# Learned estimates of DFT results for possibly hypothetical materials (not simulated directly)

Q: What does ML-r2SCAN+rVV10 give for the barium palladium phosphide Ba4PdP (space group #12)?
A: The E_form is -0.69 eV per atom.